# Neural-network predictions for possibly hypothetical materials (not calculations)

[ML-r2SCAN+rVV10] amorphous Al62Si31Ti7 oxide (remark: a learned potential made the glass): mass density ρ_m = 2.9 g/cm3
[ML-r²SCAN] amorphous SiO2/HfO2 with an oxide layer of 75% Be and 25% P (remark: a learned potential made the glass; this method failed a lab check; the HfO2 is largely crystalline): shift in threshold voltage = 0.02 V
[ML-r²SCAN] Ga3Co3Rh10O24 (Imm2), 300 K: κ_lat without phonon-isotope scattering = 31 W/m-K
[ML-r2SCAN+rVV10 with HSE06 band edges] Ir(110) contact to monolayer WSSe (Se side down) (remark: this method failed a lab check): E_c − E_F at the interface = 1.1 eV
[ML-HSE] Mg2ZnO3 (Cmc21), Al on Zn's site (remark: further charges may be stable): transition level ε(0/−) measured from the VBM = 4.6 eV
[ML-r2SCAN with HSE06's shift] amorphous V74Ta9La9Si8 oxide (remark: a learned potential made the glass; this method failed a lab check): estimated Tauc-plot optical bandgap = 4.0 eV
[ML-r²SCAN] LaYMgAl9 (R-3m): bulk modulus K = 75 GPa
[ML-r²SCAN] Rb2UO2Se2 (C2/m) (remark: without LO-TO splitting): highest phonon wavenumber at q = 0 (without LO–TO splitting) = 758 1/cm